README: all listed values are machine-learned estimates of what the stated method would give and should not be cited as calculations or measurements. Some random noise has been added.

Q: What is the ML-r²SCAN+rVV10 relaxed work of separation for a layer of Au(111) on a substrate of NaF(001) (rock salt type) with an amount of Cl equivalent to 0.87 ML sandwiched between them (remark: this method failed a lab check: a work of adhesion's change between two substrates)? A: 0.4 J m⁻².
Our ML-r²SCAN+rVV10 estimate of the relaxed interfacial work of separation for AgMg(110) on Mg-terminated MgB2(0001) (aluminium diboride type) with 0.92 ML of Zr between them (remark: this method has passed no lab check, and failed one on pairs that react) is 2.9 J m⁻².
For a layer of Al(001) on a substrate of TiSi2(111) (C54 structure) with C at 0.81 monolayer coverage sandwiched between them (remark: this method has passed no lab check, and failed one on pairs that react), the ML-r²SCAN+rVV10 interfacial work of separation (both surfaces relaxed, impurity retained by the one that binds it more strongly) is 1.4 J m⁻².
As for Ru(0001) bonded to ZrC(110) (rock salt type) with F impurities at 6.4e14 cm⁻² in between (remark: not checked against measurements), the relaxed separation work (lower of the values for leaving the impurity on the film or on the substrate) with ML-r2SCAN comes out at about 1.10 J m⁻².
Estimated relaxed separation work (lower of the values for leaving the impurity on the film or on the substrate) for an overlayer of Cr(110) on Ta2O5(111) (B-type pentoxide type) with an amount of N equivalent to 0.62 ML at the buried interface (remark: this method failed a lab check: a work of adhesion's change between two substrates) (ML-r²SCAN+rVV10): about 0.97 J m⁻².
Using ML-r²SCAN+rVV10, we find that the film-substrate work of separation (including relaxation, with the impurity remaining on the surface where it is more stable) for Ta(110) deposited over F at an areal density of 11.6 nm^-2 on AlF3(11-20) (rhombohedral trifluoride type) (remark: this method failed a lab check: a work of adhesion's change between two substrates) is 0.56 J m⁻².
If you need the work of separation (relaxed separated slabs minus the joined interface, per unit area, with the impurity on its preferred side) for W(110) bonded to Pd2Si(10-11) (Fe2P type) with P impurities at 8.2e14 cm⁻² in between (remark: this method has passed no lab check, and failed one on pairs that react), ML-r²SCAN+rVV10 gives about 2.1 J m⁻².
For an interface holding N at an areal density of 6.3 nm^-2 between Ru(0001) and HfO2(001) (baddeleyite structure) (remark: this method failed a lab check: a work of adhesion's change between two substrates), ML-r²SCAN+rVV10 gives the impurity-modified work of separation as 1.5 J m⁻².
Within ML-r2SCAN, the relaxed interfacial work of separation for the interface between Ni(111) and TaN(001) (rock salt structure) containing 4.2e14 atoms/cm² of H (remark: not checked against measurements) comes to about 3.0 J m⁻².
With exchange and correlation described by ML-r2SCAN, the work of separation after relaxation for the Ga(010)/MgF2(110) (rutile type) stack with 3.4e14 S atoms per square centimetre between the layers (remark: not checked against measurements) is 0.3 J m⁻².
For the relaxed film-substrate work of separation for W(110)/WSi2(101) (molybdenum disilicide type) with O at an areal density of 9.3 nm^-2 between film and substrate (remark: not checked against measurements), the ML-r2SCAN value is 1.4 J m⁻².
For the Ba(110)/Sc2O3(110) (bixbyite type) junction incorporating 10.3 atoms of F per square nanometre (remark: not checked against measurements), the relaxed adhesion energy (work per area to split the interface, minimized over which surface keeps the impurity) expected from ML-r2SCAN is 1.2 J m⁻².
The short answer is that the ML-r2SCAN work of adhesion (energy per area to part the interface into relaxed surfaces, leaving the impurity where the energy is lower) for a film of Au(001) on VB(111) (CrB type) with 3.8 Si atoms per square nanometre at the interface (remark: not checked against measurements) is 2.3 J m⁻².
If ML-r2SCAN is used for Mo(110)/BaO-terminated BaTiO3(001) (cubic perovskite type) with 2/3 ML of B between film and substrate (remark: not checked against measurements), the resulting relaxed work of separation is about 1.1 J m⁻².
According to ML-r2SCAN, the work of separation after relaxation for an interface holding 11.5 atoms of O per square nanometre between Na(110) and B-terminated ZrB2(0001) (aluminium diboride type) (remark: not checked against measurements) equals 1.75 J m⁻².
